Estimated by a model fitted to DFT

ML-predicted r2SCAN+rVV10 predicts that Tb(0001) covered by CoPt(100) has an ideal work of separation (W$_{sep}$) of 5.1 J m⁻².
ML-predicted r2SCAN+rVV10 gives Sr(111) deposited on YVO$_{4}$(110) (remark: this method failed a lab check: a work of adhesion's change between two substrates) a separation work of 1.16 J m⁻².
ML-predicted r2SCAN+rVV10 gives CoB(001) covered by Nb$_{2}$B$_{3}$(010) an ideal work of separation (W$_{sep}$) of 4.73 J m⁻².
ML-predicted r2SCAN+rVV10 gives HfMo$_{2}$(111) covered by ZrTe$_{2}$(0001) an ideal work of separation (W$_{sep}$) of 1.98 J m⁻².
ML-predicted r2SCAN+rVV10 predicts that Cu(111) covered by Ni$_{2}$In$_{3}$(01-11) has an ideal work of separation (W$_{sep}$) of 2.39 J m⁻².
ML-predicted r2SCAN+rVV10 predicts that In(101) deposited on Ti-terminated Ti$_{2}$AlN(0001) (remark: this method has passed no lab check, and failed one on pairs that react) has a separation work of 3.06 J m⁻².
ML-predicted r2SCAN+rVV10 gives Bi$_{2}$O$_{2}$Se(112) covered by MgB$_{4}$(001) an ideal work of separation (W$_{sep}$) of 1.75 J m⁻².
ML-predicted r2SCAN+rVV10 predicts that KF(100) covered by Nb$_{3}$Pt(100) (remark: this method failed a lab check: work of separation) has an ideal work of separation (W$_{sep}$) of 0.93 J m⁻².
ML-predicted r2SCAN+rVV10 predicts that hexagonal NbN(10-11) covered by VB(001) has an ideal work of separation (W$_{sep}$) of 7.13 J m⁻².
ML-predicted r2SCAN+rVV10 predicts that K$_{2}$PdCl$_{6}$(111) covered by Sb(0001) (remark: this method failed a lab check: work of separation) has an ideal work of separation (W$_{sep}$) of 0.32 J m⁻².
ML-predicted r2SCAN+rVV10 predicts that AlB$_{2}$(0001) covered by Y$_{3}$Ge$_{4}$(001) has an ideal work of separation (W$_{sep}$) of 2.34 J m⁻².
ML-predicted r2SCAN+rVV10 predicts that I4/mcm Zr2Si(001) on I4/mmm In(001) has an ideal work of separation (W$_{sep}$) of 2.64 J m⁻².
ML-predicted r2SCAN+rVV10 gives Cmcm Fe3Al2Si4(010) on R3m InSe(0001) (remark: this method failed a lab check: work of separation) an ideal work of separation (W$_{sep}$) of 1.09 J m⁻².
ML-predicted r2SCAN+rVV10 gives TaNi$_{2}$(110) covered by Cu$_{3}$Ge(100) an ideal work of separation (W$_{sep}$) of 3.72 J m⁻².
ML-predicted r2SCAN+rVV10 gives B$_{6}$P(10-11) covered by RbO(011) an ideal work of separation (W$_{sep}$) of 0.56 J m⁻².
ML-predicted r2SCAN+rVV10 gives RuGa$_{2}$(010) covered by Cr(100) (remark: this method failed a lab check: work of separation) an ideal work of separation (W$_{sep}$) of 2.92 J m⁻².